Machine-learning estimates, not calculations

Crystal	System	Theory	Complex binding energy (energy released on pairing) for (Ba_{Zr}-Sc_{Zr})′ from Ba_{Zr}^× + Sc_{Zr}′ [eV]
baddeleyite (zirconium dioxide)	(Sc_{Zr} + Ba_{Zr}) complex	surrogate HSE06	0.71